ML-r2SCAN+rVV10 predicts that ordered Ga0.875In0.125Sb (F-43m) has a mean linear thermal expansion at 300 K of 7 ppm/K.
ML-r2SCAN, quasi-harmonic to first order gives SnPd2Tl (Imma) a mean linear thermal expansion at 300 K by r2SCAN of 18 10⁻⁶/K.
ML-r2SCAN, quasi-harmonic to first order gives tristrontium aluminate (I4/mmm) a mean linear thermal expansion at 300 K by r2SCAN of 11 10⁻⁶/K.
ML-r²SCAN predicts that Pm6Si2GeO15 (Cmc21) has a mean linear thermal expansion at 300 K of 7 ppm/K.
ML-r2SCAN, quasi-harmonic to first order predicts that ZrSi3O8 (P2/m) has a mean linear thermal expansion at 300 K by r2SCAN of 3 10⁻⁶/K.
ML-r2SCAN, quasi-harmonic to first order predicts that TlIn8Pb2 (C2/m) has a mean linear thermal expansion at 300 K by r2SCAN of 23 10⁻⁶/K.
ML-r²SCAN predicts that Zn18Hg2Te3Se17 (Pca21) has a mean linear thermal expansion at 300 K of 8 ppm/K.
ML-r²SCAN gives Ca3NiAu (C2/m) a mean linear thermal expansion at 300 K of 17 ppm/K.
ML-r2SCAN, quasi-harmonic to first order predicts that Y3Co6Si2 (Im-3m) has a mean linear thermal expansion at 300 K by r2SCAN of 12 10⁻⁶/K.
ML-r²SCAN gives Ta24PdRu3 (Amm2) a mean linear thermal expansion at 300 K of 6 ppm/K.
ML-r2SCAN, quasi-harmonic to first order predicts that V12OsRuAu2 (Fm-3m) has a mean linear thermal expansion at 300 K by r2SCAN of 7 10⁻⁶/K.
ML-r2SCAN+rVV10, quasi-harmonic to first order predicts that Np3Te8W3Se4 (R-3m) has a mean linear thermal expansion at 300 K by r2SCAN of 10 10⁻⁶/K.
ML-r2SCAN, quasi-harmonic to first order gives Mn5VCo24Au4 (Cmcm) a mean linear thermal expansion at 300 K by r2SCAN of 12 10⁻⁶/K.
ML-r2SCAN, quasi-harmonic to first order gives KNaSmTaO5 (P4/nmm) a mean linear thermal expansion at 300 K by r2SCAN of 14 10⁻⁶/K.
ML-r²SCAN gives Ti3CuN2 (P63/mmc) a mean linear thermal expansion at 300 K of 8 ppm/K.
ML-r2SCAN, quasi-harmonic to first order predicts that Sr4Al6O13 (I-43m) has a mean linear thermal expansion at 300 K by r2SCAN of 2 10⁻⁶/K.